Machine-learning estimates, not calculations

4H-SiC (space group P63mc), K on Si's site next to Ti on Si's site
functional: ML-predicted hybrid DFT (HSE06)
E$_{bind}$ for ($\mathrm{K_{Si}}$–$\mathrm{Ti_{Si}}$)$^{+}$ formed from $\mathrm{K_{Si}}^{+}$ + $\mathrm{Ti_{Si}}^{0}$ (positive means attraction): 0.31 eV

α-Al2O3 (space group R-3c), Ag on Al's site next to a vacancy of O
functional: ML-hybrid DFT (HSE06)
E$_{bind}$ for ($\mathrm{Ag_{Al}}$–$\mathrm{Vac_{O}}$)$^{2-}$ formed from $\mathrm{Ag_{Al}}^{2-}$ + $\mathrm{Vac_{O}}^{0}$ (positive means attraction): 1.6 eV

alpha-quartz silica (space group P3$_{2}$21, no. 154), N–Ge complex ($\mathrm{N_{i}}$–$\mathrm{Ge_{Si}}$)
functional: estimated hybrid DFT (HSE06)
remark: shallow levels aren't counted
acceptor level (0/-) above E$_{v}$: 3.74 eV

wurtzite gallium nitride (space group P6$_{3}$mc, no. 186), $\mathrm{Ag_{i}}$ migration, singly positive
functional: ML-estimated hybrid DFT (HSE06)
migration barrier: 0.78 eV

monoclinic HfO2 (space group P21/c), Ca on Hf's site next to interstitial N
functional: estimated hybrid DFT (HSE06)
remark: shallow levels aren't counted
transition level (3-/5-) below E$_{c}$: 1.55 eV

wurtzite aluminum nitride (space group P6$_{3}$mc, no. 186), Sn–C complex (SnAl–CAl)
functional: ML-hybrid DFT (HSE06)
E$_{bind}$ for ($\mathrm{C_{Al}}$–$\mathrm{Sn_{Al}}$)$^{+}$ formed from $\mathrm{C_{Al}}^{0}$ + $\mathrm{Sn_{Al}}^{+}$ (positive means attraction): 0.64 eV

diamond cubic Si (space group Fd-3m), Ag on Si's site next to interstitial Cu
functional: ML-hybrid DFT (HSE06)
E$_{bind}$ for neutral pair from neutral constituents (positive means attraction): 1.23 eV

monoclinic ZrO2 (space group P21/c), F on O's site next to In on Zr's site
functional: estimated hybrid DFT (HSE06)
remark: shallow levels aren't counted
transition level (0/2-) above E$_{v}$: 5.01 eV